A machine-learned model estimated all of the following values to approximate the stated functional; they are not calculations or measurements. Some random noise has been added.

Our surrogate r2SCAN+rVV10 estimate of the work of adhesion (energy per area to part the interface into relaxed surfaces, leaving the impurity where the energy is lower) for the Pt(111)/O-terminated delafossite-structured PtCoO<sub>2</sub>(0001) interface with a sheet density of 1.3e15 chlorine atoms per cm² (remark: this method has passed no lab check, and failed one on pairs that react) is 0.5 J/m².
We consider an overlayer of In(101) on C-terminated tungsten carbide-structured WC(0001) with 4.6 atoms/nm² of sulfur at the buried interface (remark: this method has passed no lab check, and failed one on pairs that react), for which the surrogate r2SCAN+rVV10 work of adhesion (energy per area to part the interface into relaxed surfaces, leaving the impurity where the energy is lower) is 1.57 J/m².
The work of separation after relaxation that surrogate r2SCAN+rVV10 assigns to Sn(100) deposited over 1.1e15 atoms/cm² of manganese on Nb-terminated 211 MAX-structured Nb<sub>2</sub>AlC(0001) (remark: this method has passed no lab check, and failed one on pairs that react) is 3.3 J/m².
With surrogate r2SCAN meta-GGA, the relaxed work of separation (cost per unit area of detaching the film, with the impurity on the more favourable face) for Au(001) on rock salt-structured TaC(001) with 7.6 atoms/nm² of titanium between them (remark: not checked against measurements) is 2.19 J/m².
For a system consisting of Cu(111) on In<sub>2</sub>O<sub>3</sub>(01-12) (corundum type) with 8.7 chromium atoms per square nanometre trapped beneath the film (remark: this method failed a lab check: a work of adhesion's change between two substrates), the surrogate r2SCAN+rVV10 relaxed separation energy per unit area is 2.5 J/m².
Our surrogate r2SCAN meta-GGA estimate of the interfacial work of separation (both surfaces relaxed, impurity retained by the one that binds it more strongly) for the TiN(001)/B-type pentoxide-structured Nb<sub>2</sub>O<sub>5</sub>(111) interface with boron at a dose of 1.3e15 cm^-2 (remark: not checked against measurements) is 0.84 J/m².
